Estimates from a network trained on simulations for materials that may not exist (not calculations).

Calculations on a (011)-oriented surface of Rh₂Pd₃Pt₃ [Pmmm] with an ML model of the study of adsorption in HSE06 (starting from r²SCAN's structures) yield a hydrogen adsorption energy calculated with the HSE06 hybrid functional of -0.72 eV.
Calculations on a (001)-oriented surface of GeBi₂₅MnUSe₁₈S₃ [P1] with an ML model of the study of adsorption in HSE06 (starting from r²SCAN's structures) yield a HSE06 adsorption energy of CH₃ of 1.25 eV.
With ML-RPBE, we obtain for a (301̄)-oriented surface of Fe₃Ga₄Cr [P2₁] an E_ads(O) from RPBE of -0.37 eV.
Calculations on a (101̄0)-oriented surface of Mg₂Zr₃O₈ [P6₃mc] with ML-DFT (r2SCAN) yield a ΔE_NH₃* (r2SCAN) of -1.33 eV.